Surrogate-model predictions

{"compound": "3C-SiC", "space_group": "F-43m", "system": "Ag-Pt pair (Ag_{Si}–Pt_{C})", "method": "ML-predicted HSE06", "remark": "shallow levels aren't counted", "transition level below conduction band (+2/+1) [eV]": 1.88}